Estimated by a model fitted to DFT

With ML-estimated r²SCAN+rVV10, we obtain for an orthorhombic PtGe2(110)/cubic InP(111)B junction (remark: this method failed a lab check: work of separation) a W_sep of 1.4 J/m^2.

With ML-estimated r²SCAN+rVV10, we obtain for a face-centered cubic Pt(110)/monoclinic Ta2Se3(10-1) junction a W_sep of 1.8 J/m^2.

With ML-estimated r²SCAN+rVV10, we obtain for a cubic LaSn3(111)/CaF2-type NiSi2(111) junction a W_sep of 1.7 J/m^2.

Calculations on a trigonal CdAs2O6(10-11)/orthorhombic TaVO5(100) junction with ML-estimated r²SCAN+rVV10 yield a W_sep of 0.2 J/m^2.